Estimated by a model fitted to DFT

When orthorhombic CuSe₂(010) on monoclinic Ni₃Sn₄(001) is calculated with surrogate r2SCAN+rVV10, the ideal work of separation is 1.2 J m-2. When P63/mmc Ta2GaC(0001) on Im-3m Na(100) is calculated with surrogate r2SCAN+rVV10, the ideal work of separation is 1.5 J m-2. We ran surrogate r2SCAN+rVV10 on hexagonal BeO(112̄0) on cubic BP(110) and found that its ideal work of separation is 0.3 J m-2. We ran surrogate r2SCAN+rVV10 on cubic PrPt₂(100) on tetragonal MnPt(001) and found that its ideal work of separation is 3.7 J m-2.